# Surrogate-model predictions for materials that may not exist (not calculations)

Ba3Co2O6 [I4/mmm]
functional: ML-r2SCAN+U
remark: without LO-TO splitting
highest phonon wavenumber at q = 0 (without LO–TO splitting): 542 cm⁻¹

tetragonal Ag$_2$TlBSe$_4$ [#82]
functional: ML-HSE06
remark: without LO-TO splitting
highest phonon wavenumber at q = 0 (without LO–TO splitting): 549 cm⁻¹

tetragonal BaK$_2$O$_4$ [#88]
functional: ML-r2SCAN
remark: without LO-TO splitting
highest phonon wavenumber at q = 0 (without LO–TO splitting): 824 cm⁻¹

LaSiPO6 [P312]
functional: ML-r2SCAN
remark: without LO-TO splitting
highest phonon wavenumber at q = 0 (without LO–TO splitting): 901 cm⁻¹

triclinic K$_3$Ge(OH)S$_3$·H$_2$O [#2]
functional: ML-r2SCAN
remark: without LO-TO splitting
highest phonon wavenumber at q = 0 (without LO–TO splitting): 3400 cm⁻¹

triclinic FePdF$_6$ [#2]
functional: ML-r2SCAN+U
remark: without LO-TO splitting
highest phonon wavenumber at q = 0 (without LO–TO splitting): 576 cm⁻¹

monoclinic Fr$_2$La$_2$AgI$_7$Cl$_2$ [#12]
functional: ML-r2SCAN+rVV10
remark: without LO-TO splitting
highest phonon wavenumber at q = 0 (without LO–TO splitting): 205 cm⁻¹

Ag4BeSi2S7 [Cc]
functional: ML-r2SCAN
remark: without LO-TO splitting
highest phonon wavenumber at q = 0 (without LO–TO splitting): 609 cm⁻¹